These calculated values have been blurred a little, so none is exact

{"formula": "monoclinic HfO2", "sg": "P21/c", "case": "C on O's site next to Lu on Hf's site", "xc": "approximate HSE06", "remark": "the host may rearrange around C_O–Lu_Hf(+5); C_O–Lu_Hf(+5) may not be converged; the host may rearrange around C_O(+6); C_O(+6) may not be converged", "Fermi-level-dependent binding energy at the host's own trapped hole's level [eV]": 0.97}
{"formula": "bulk hexagonal BN", "case": "C substituting for B and a single B vacancy side by side", "xc": "approximate HSE06", "0/-1 ionization level above the VBM [eV]": 3.11}
{"formula": "4H-SiC", "case": "scandium dopant on a silicon site adjacent to a vanadium dopant on a silicon site", "xc": "approximate HSE06 hybrid DFT", "(2-/-) level's depth below the conduction band minimum [eV]": 0.4}
{"formula": "monoclinic ZrO2", "sg": "P21/c", "case": "N in place of one O atom paired with a H_i interstitial", "xc": "approximate HSE06", "thermodynamic +2/0 level above the valence band [eV]": 1.68}
{"formula": "wurtzite AlN", "sg": "P63mc", "case": "substitutional Li on the Al site immediately neighbouring the Li_Al substitutional defect", "xc": "approximate HSE06", "remark": "Li_Al–Li_Al can rearrange into a lower defect", "energy of the -1/-2 transition above the valence band top [eV]": 1.56}
{"formula": "wurtzite GaN", "case": "In substituting for Ga next to P substituting for N", "xc": "approximate HSE06", "binding energy (positive if they attract) (In_Ga(0) + P_N(+1) + h⁺ → In_Ga–P_N(+2)) [eV]": -0.02}